A fitted model's guesses

| formula | theory | valence offset (film less substrate) [eV] |
|---|---|---|
| orthorhombic BaSiO$_3$ (001) deposited on cubic CrN (100) | ML-r²SCAN+rVV10 with HSE06 band edges | -3.59 |
| R-3m KYS2(0001) on I-42d ZnSnSb2(101) | ML-r²SCAN+rVV10 with HSE06 band edges | -0.25 |